| Compound | Functional | Contact potential [eV] |
|---|---|---|
| R-3m HgIn(01-12) on Fm-3m ZrN(100), fit 2 | ML-r2SCAN+rVV10 | 2.0 |
| hexagonal Er (10$\bar{1}$0) on cubic NdS (100) | ML-r2SCAN+rVV10 | 1.2 |
| cubic HoMg (110) on TaN (10$\bar{1}$1) (P$\bar{6}$m2) | ML-r2SCAN+rVV10 | -0.5 |
| orthorhombic HfGe$_2$ (010) on cubic PtIn$_2$ (111) | ML-r2SCAN+rVV10 | -0.4 |
| I4/mmm Y2BiO2(103) on P4/mmm FePt(001) | ML-r2SCAN+rVV10 | -0.8 |
| tetragonal V$_5$Si$_3$ (101) on cubic Ag (100) | ML-r2SCAN+rVV10 | -0.1 |
| Fm-3m TiN(100) on Cmcm CrB(021) | ML-r2SCAN+rVV10 | -2.3 |
| P63/mmc WB2(0001) on Pm-3m AuZn(110) | ML-r2SCAN+rVV10 | 0.0 |
| cubic YZn (110) on orthorhombic CaAg (001) | ML-r2SCAN+rVV10 | 0.6 |
| tetragonal BaNb$_4$O$_6$ (001) on monoclinic NbSb$_2$ (20$\bar{1}$) | ML-r2SCAN+rVV10 | -2.1 |
| P4/mmm MnIr(112) on P-6m2 WC(10-10) | ML-r2SCAN+rVV10 | -1.1 |
| tetragonal WB (001) on tetragonal Ti$_5$Si$_4$ (001) | ML-r2SCAN+rVV10 | 0.8 |
| Fddd TiGe2(010) on Pm-3n Nb3Sn(111) | ML-r2SCAN+rVV10 | 0.9 |
| orthorhombic NbB (010) on trigonal Ti$_3$O (10$\bar{1}$1) | ML-r2SCAN+rVV10 | 0.7 |
| cubic Li (100) on orthorhombic HfGe$_2$ (010) | ML-r2SCAN+rVV10 | -2.2 |
| tetragonal TaO$_2$ (110) on rhombohedral Bi (01$\bar{1}$5) | ML-r2SCAN+rVV10 | -0.1 |
| tetragonal TaRu (101) on cubic Fe$_3$Si (110) | ML-r2SCAN+rVV10 | -0.1 |
| trigonal Ni$_2$In$_3$ (01$\bar{1}$1) on hexagonal MnBi (10$\bar{1}$1) | ML-r2SCAN+rVV10 | 0.7 |
| cubic Au (111) on monoclinic Hf$_2$Te (001) | ML-r2SCAN+rVV10 | 1.8 |
| hexagonal AlTi$_4$N$_3$ (0001) on tetragonal CuAl$_2$ (110) | ML-r2SCAN+rVV10 | 0.4 |
| P-421c Pd4Se(100) on Pm-3m NdCd(110) | ML-r2SCAN+rVV10 | 1.4 |
| tetragonal ZrAl$_3$ (001) on tetragonal Co$_2$B (211) | ML-r2SCAN+rVV10 | -0.8 |
| cubic ThN (111) on hexagonal AlB$_2$ (0001) | ML-r2SCAN+rVV10 | -2.3 |
| cubic NbIr$_3$ (100) on monoclinic Nb$_6$C$_5$ (021) | ML-r2SCAN+rVV10 | 1.3 |